FrTc₂Hg₂Br₉ (R32)
functional: ML-r2SCAN+rVV10
estimated smallest direct gap: 1.52 eV